Machine-learning estimates, not calculations

4H-SiC [P63mc], Sb on Si's site next to Sc on Si's site | estimated HSE06 | defect-pair binding energy for Sb_Si(+1) + Sc_Si(-1) → Sb_Si–Sc_Si(0) 0.34 eV
wurtzite ZnO [P63mc], Ag on Zn's site next to a vacancy of O | surrogate HSE06 | binding energy (positive if they attract) (Ag_Zn(-1) + v_O(0) → Ag_Zn–v_O(-1)) 0.95 eV
Si2N2O, Ru interstitial in charge state +1, orthorhombic | estimated HSE06 | energy barrier for diffusion (excluding formation) 0.64 eV
β-Ga2O3 [C2/m], In on Ga's site next to interstitial C | ML-predicted HSE06 | binding energy (positive if they attract) (Fermi level at the host's own trapped hole's level) -0.04 eV
zinc-blende SiGe, Se on Si's site next to interstitial Na, an ordered alloy | surrogate HSE06 | neutral complex dissociation energy 0.46 eV
α-Al2O3, vacant Al site immediately neighbouring an interstitial Co atom | ML-HSE06 | binding energy of the pair in charge state -2 2.53 eV
bixbyite In2O3, interstitial Fe next to interstitial O | estimated HSE06 (remark: shallow levels aren't counted) | E(+3/+2) − E_VBM 0.58 eV
monoclinic HfO2 [P21/c], 1NN complex of La occupying one Hf site with a single As atom replacing O | ML-HSE06 (remark: shallow levels aren't counted) | thermodynamic -1/-2 level above the valence band 2.85 eV
rutile SnO2, substitutional Cl on the O sublattice beside Ca on the Sn site | surrogate HSE06 (remark: shallow levels aren't counted) | ε(+1/0) − E_V 0.69 eV
wurtzite GaN, La on Ga's site next to interstitial Li | ML-HSE06 | binding energy of the complex formed via La_Ga(0) + Li_i(+1) → La_Ga–Li_i(+1) 0.19 eV
hafnon (HfSiO4), sodium on the silicon site next to an extra, interstitial iron atom | estimated HSE06 | pair binding energy for a Fermi level at the conduction band's bottom -0.69 eV
hexagonal BN, substitutional Ge on the B sublattice next to interstitial H | ML-estimated HSE06 | energy lowering upon pairing, Ge_B(+1) + H_i(+1) → Ge_B–H_i(+2) -0.7 eV
zinc-blende InP [F-43m], Mo on In's site next to interstitial C | surrogate HSE06 | energy lowering upon pairing, Mo_In(0) + C_i(0) → Mo_In–C_i(0) 1.33 eV
wurtzite AlN [P63mc], substitutional K on the Al sublattice next to Se substituting for N | ML-HSE06 | binding energy (positive if they attract) (between neutral defects) 4.97 eV
tetragonal ZrO2, vacancy-mediated Re_Zr (V_Zr partner) with charge -1 | surrogate r2SCAN | migration enthalpy 3.58 eV
zinc-blende BAs, interstitially diffusing Cr with charge 0 | ML-predicted r2SCAN | migration barrier 2.25 eV
zinc-blende GaAs [F-43m], Zn on the Ga sublattice adjacent to Y at a site normally held by Ga | surrogate HSE06 | binding energy (positive if they attract) (Y_Ga(0) + Zn_Ga(-1) → Y_Ga–Zn_Ga(-1)) 0.03 eV
cubic Y2O3, S substituting for O beside a Fe atom occupying an Y site | ML-predicted HSE06 (remark: shallow levels aren't counted) | E(0/-1) − E_VBM 3.13 eV
crystalline InGaZnO4, with Ga and Zn ordered in rows, La replacing an In atom beside Al on the Ga site | estimated HSE06 | energy released by the reaction Al_Ga(0) + La_In(0) → Al_Ga–La_In(0) 0.03 eV
InGaAs2 [P-4m2], Si migration by the interstitial mechanism, ordered zinc-blende, charge +4 | ML-r2SCAN | migration barrier 1.35 eV
bulk 2H-MoS2, complex of substitutional Zr on the Mo site and Cu at a site normally held by Mo at nearest-neighbour separation | surrogate HSE06 (remark: shallow levels aren't counted) | transition level for -1/-2 relative to the VBM 0.31 eV
α-quartz SiO2 [P3221], C substituting for O and a single O interstitial side by side | surrogate HSE06 (remark: shallow levels aren't counted) | ε(+1/0) above the valence band maximum 2.73 eV
hexagonal La2O3, one H atom in an interstitial position paired with In on the La sublattice at nearest-neighbour distance | ML-predicted HSE06 | E_B (neutral) 0.6 eV
Hf0.5Zr0.5O2 in hafnia's polar orthorhombic form, with Hf and Zr in alternate (001) planes, Cr_i defect adjacent to Ta occupying one Hf site | ML-HSE06 | pair binding energy at total charge +5 -0.24 eV